amorphous Hf–Ca–Al–O–N (31.6 at.% Hf, 4.9 at.% Ca, 1.5 at.% Al, 45.2 at.% O and 16.7 at.% N) by ML-r²SCAN+rVV10 (remark: a learned potential made the glass) → E-modulus 145 GPa
amorphous FeBC (atomic ratio Fe:B:C = 76:16:8) by ML-r2SCAN (remark: a learned potential made the glass; the modulus is about 15% above a fully relaxed glass's) → E-modulus 179 GPa